Estimates, from a fitted model

# ML-estimated Debye temperature [K]; ML-estimated shear modulus [GPa]; ML-estimated thermal conductivity [W/(cm K)]; ML-estimated polycrystalline bulk modulus [GPa]
Ta4Ni3Te16: 166 19 0.086 40.1
PrNbW: 195 35 0.132 98
Li8Y7Si10: 471 55 0.097 68
Ni0.32Cu0.68: 376 57 1.82 155
Sr2Mn2FeAs2O2: 268 43 0.0288 67
Cs2In2Te3: 121 8 0.0051 15.8
ScIrSi0.9Ga0.1: 381 90 0.0413 182
La3NiSb5: 237 34 0.085 72
Sc0.08TiMn0.92Sn4: 274 46 0.087 80
RuW7: 366 150 0.255 329
AuF: 109 6.8 0.0204 28.6
DyOs2B2: 327 78 0.196 219
Hf5Al4: 326 80 0.234 119
Mn3.59Sn0.41: 374 61 0.053 96
TaNi0.123Fe1.107Te3 (P2_1/m, No. 11): 178 20 0.0155 35.6
SmMo2Si2O: 436 100 0.075 171
YPdI: 170 16 0.0129 37.3
V1.23Fe0.77: 497 90 0.173 205
Ba4CrPb3O12: 293 38 0.0112 95
Ge5Te4: 208 20 0.0158 35.2
GdAs12Os4: 345 80 0.0371 149
K0.29Ca0.71Mn3Ru4O12: 509 75 0.0347 197
K7NbN4: 259 14 0.0152 33.8
Na6MgGa4O10: 435 32 0.0379 72